# Surrogate-model predictions for materials that may not exist (not first-principles results)

formula & functional & electron Schottky barrier [eV] \\
\hline
CuPd (110) in contact with SnO (001) (litharge structure) & ML-r²SCAN+rVV10 with HSE06 band edges & -0.2 \\
Cd (0001) in contact with Hf-terminated SrHfO₃ (010) (orthorhombic perovskite structure) & ML-r²SCAN+rVV10 with HSE06 band edges & 2.3 \\
Hf (0001) in contact with Zr-terminated CaZrO₃ (010) (orthorhombic perovskite structure) & ML-r²SCAN+rVV10 with HSE06 band edges & 1.3 \\
CuZn (110) in contact with LiNbO₃ (112̄0) (lithium niobate structure) & ML-r²SCAN+rVV10 with HSE06 band edges & 0.7 \\
Ni(111) on Ta2O5(110) (B-type pentoxide structure) & ML-r²SCAN+rVV10 with HSE06 band edges & 1.9 \\
NiAl (110) in contact with NaTaO₃ (001) (orthorhombic perovskite structure) & ML-r²SCAN+rVV10 with HSE06 band edges & 0.1 \\
Hf (0001) in contact with TiO₂ (101) (rutile structure) & ML-r²SCAN+rVV10 with HSE06 band edges & 0.3 \\
Cu (001) in contact with MgF₂ (101) (rutile structure) & ML-r²SCAN+rVV10 with HSE06 band edges & 3.1 \\